crystal, space group, system, functional, remark, result
bcc Mo, -, dilute As impurity, ML-r²SCAN, -, enthalpy of dissolution of the solute from its elemental form 0.5 eV
Ca(111)/Ta2Si(112) interface, -, -, ML-r²SCAN+rVV10, this method failed a lab check, W_sep 2.2 J/m^2
rhombohedral Au12W5CaBa, No. 160, -, ML-r²SCAN, -, predicted band gap 0.0 eV
monoclinic VMgBiO5, No. 14, (11-2) surface, ML-RPBE, -, H adsorption energy (RPBE) 0.0 eV
interface of PbSnO3 with BaSnxTi1−xO3 (x = 0.25) on GdScO3(001), -, -, an ML model of a dielectric-dependent hybrid with spin–orbit coupling, this method failed a lab check, VBO (first layer relative to the second layer) 0.6 eV
trigonal BiAsS3, No. 164, "(0001) surface, from the bulk band edges", ML-HSE, -, ionisation energy 6.3 eV
bcc Dy, -, -, ML-r²SCAN, -, Drude plasma energy ħΩ_p 4.7 eV
Ra2GaNbO6, Fm-3m, "neutral O vacancy, O-rich", ML-LDA, -, formation energy 5.6 eV
YSr–amorphous HfO2 interface, -, -, ML-r²SCAN, a learned potential made the glass, ideal work of separation with unrelaxed surfaces 3.0 J/m^2
triclinic Ba4Sb2Pd6S13, No. 2, -, ML-r²SCAN+rVV10, -, effective mass (holes) 3.0 mₑ
orthorhombic Nb2Ag2S5, No. 42, -, ML-HSE, -, predicted band gap 0.0 eV
monoclinic WBa2O2N2, No. 12, -, ML-r²SCAN, -, effective mass (holes) 3.2 mₑ
triclinic Mg4SrBaAs2P2, No. 1, -, ML-r²SCAN, -, clamped-ion dielectric permittivity ε(∞) 7.5
amorphous LaTaO4 on InP, -, -, ML-r²SCAN with hybrid band edges, a learned potential made the glass; this method failed a lab check, CBO (insulator relative to the semiconductor) 2.4 eV
tetragonal Mn2LaP2, No. 139, -, ML-GGA-PBEsol, -, bulk resistivity at room temperature 97 uOhm cm
Ir(111)/Ta-terminated Ta2B(001) interface, -, -, ML-r²SCAN+rVV10, this method failed a lab check, W_sep 6.3 J/m^2